Estimates, from a fitted model

compound | ML-estimated band gap [eV]
Tl2SnTe2S2 | 1.02
SrP2Sn2 | 0.73
Zn3SbN | 0.54
HgScCuS3 | 1.64
Li2O6SiW | 4.15
ZnIn2Se3.66Te0.34 | 1.78
BaS4Sc2 [Pnma] | 2.40
Ge2Tl6S7 [C2/c] | 2.15
ordered LiIn0.5Al0.5S2 | 3.94
Zn0.6Hg0.4Se | 1.00
Zn0.9Cd0.1Al2O4 | 5.94
EuInO3 | 3.16
InLaLiSe0.1S3.4 | 2.63
BiNaO6S2 | 3.54
Rb2NaScI6 | 2.83
PdSnS4 | 1.28
NaSrPS4 | 3.81
TbBiO3 [Pnma] | 2.74
Tb2HfS5 | 1.48
YZnSO | 3.14
NaTaTe2O7 [Cmcm] | 3.94
BaSrCdSb2 | 0.77
LiMnSb | 0.81
In0.95Ga0.05Se | 1.33